Machine-learning estimates, not calculations

At the ML-estimated r2SCAN+rVV10 level, the SrPd2(100)/NbIr(110) interface shows a work of separation (WoS) of 3.53 J/m^2.
According to ML-estimated r2SCAN+rVV10, the ZrSi2(010)/VNi3(001) interface has a work of separation (WoS) of 4.99 J/m^2.
According to ML-estimated r2SCAN+rVV10, the PtSn2(110)/ScPtSb(100) interface (remark: this method failed a lab check: work of separation) has a work of separation (WoS) of 1.49 J/m^2.
At the ML-estimated r2SCAN+rVV10 level, P42/nmc Nb4O5(100) on P-4m2 AlInP2(112) [zincblende (110)] (remark: this method failed a lab check: work of separation) shows a work of separation (WoS) of 2.29 J/m^2.
At the ML-estimated r2SCAN+rVV10 level, the RuS2(100)/Cu2O(110) interface shows a work of separation (WoS) of 1.12 J/m^2.
According to ML-estimated r2SCAN+rVV10, the ScB2(11-20)/AlAs(110) interface (remark: this method failed a lab check: work of separation) has a work of separation (WoS) of 1.92 J/m^2.
According to ML-estimated r2SCAN+rVV10, Pm-3m BaZrO3(110) on R-3m B6P(10-11) has a work of separation (WoS) of 2.49 J/m^2.
At the ML-estimated r2SCAN+rVV10 level, the B6O(0001)/YNiSb(100) interface shows a work of separation (WoS) of 2.54 J/m^2.
At the ML-estimated r2SCAN+rVV10 level, the NbRu(101)/Pt2Ge3(100) interface shows a work of separation (WoS) of 3.56 J/m^2.
At the ML-estimated r2SCAN+rVV10 level, the Bi(0001)/V2C(010) interface shows a work of separation (WoS) of 1.9 J/m^2.
According to ML-estimated r2SCAN+rVV10, the Y2C(0001)/W2C(101) interface has a work of separation (WoS) of 3.34 J/m^2.
At the ML-estimated r2SCAN+rVV10 level, Pt3Sn(111) deposited on SrMoO4(112) (remark: this method failed a lab check: a work of adhesion's change between two substrates) shows an interfacial cleavage energy of 0.67 J/m^2.
At the ML-estimated r2SCAN+rVV10 level, Fm-3m Ir(111) on Pnma MoO3(100) (remark: this method failed a lab check: work of separation) shows a work of separation (WoS) of 1.09 J/m^2.
According to ML-estimated r2SCAN+rVV10, P63/mmc Zr(0001) on I4/mmm Sr3Ti2O7(001) (remark: this method failed a lab check: work of separation) has a work of separation (WoS) of 1.64 J/m^2.
According to ML-estimated r2SCAN+rVV10, the V3B4(110)/TaRu(111) interface has a work of separation (WoS) of 4.64 J/m^2.
According to ML-estimated r2SCAN+rVV10, P4/nmm CuMnAs(001) on Pnma NaMgF3(010) (remark: this method failed a lab check: work of separation) has a work of separation (WoS) of 0.72 J/m^2.
According to ML-estimated r2SCAN+rVV10, the SrH2(011)/SiB3(010) interface has a work of separation (WoS) of 1.68 J/m^2.
At the ML-estimated r2SCAN+rVV10 level, the AlB2-type YSi2(10-11)/KF(100) interface (remark: this method failed a lab check: work of separation) shows a work of separation (WoS) of 0.41 J/m^2.
According to ML-estimated r2SCAN+rVV10, Im-3m Ta(110) on I-4 Zr3Te(110) has a work of separation (WoS) of 3.94 J/m^2.
At the ML-estimated r2SCAN+rVV10 level, the Ti(0001)/Ir2Si(010) interface shows a work of separation (WoS) of 5.78 J/m^2.
According to ML-estimated r2SCAN+rVV10, the Cu(110)/CoGe2(111) interface has a work of separation (WoS) of 2.8 J/m^2.
At the ML-estimated r2SCAN+rVV10 level, the TiTe2(0001)/ZrIr3(100) interface shows a work of separation (WoS) of 2.01 J/m^2.
At the ML-estimated r2SCAN+rVV10 level, the MoB2(10-11)/V3Sn(100) interface shows a work of separation (WoS) of 4.47 J/m^2.
At the ML-estimated r2SCAN+rVV10 level, the Ir3Ge7(110)/YNiSb(110) interface (remark: this method failed a lab check: work of separation) shows a work of separation (WoS) of 2.3 J/m^2.
According to ML-estimated r2SCAN+rVV10, the monoclinic Ga2O3(100)/LiZnN(110) interface has a work of separation (WoS) of 0.98 J/m^2.
At the ML-estimated r2SCAN+rVV10 level, the RuAl(110)/CuTe(001) interface shows a work of separation (WoS) of 1.47 J/m^2.
According to ML-estimated r2SCAN+rVV10, the SiGe(110)/Ga2AsP(112) [zincblende (110)] interface has a work of separation (WoS) of 2.47 J/m^2.
According to ML-estimated r2SCAN+rVV10, the LaGa2(0001)/AlN(11-20) interface (remark: this method failed a lab check: work of separation) has a work of separation (WoS) of 1.99 J/m^2.
At the ML-estimated r2SCAN+rVV10 level, the ZrH2(101)/YGa2(10-11) interface shows a work of separation (WoS) of 1.96 J/m^2.
According to ML-estimated r2SCAN+rVV10, P6/mmm VB2(10-12) on P63/mmc Hf(10-11) has a work of separation (WoS) of 5.46 J/m^2.
According to ML-estimated r2SCAN+rVV10, the Ti5Si3(0001)/FePt(100) interface has a work of separation (WoS) of 4.52 J/m^2.
At the ML-estimated r2SCAN+rVV10 level, the Pd3Sn(110)/LaScO3(100) interface (remark: this method failed a lab check: work of separation) shows a work of separation (WoS) of 1.45 J/m^2.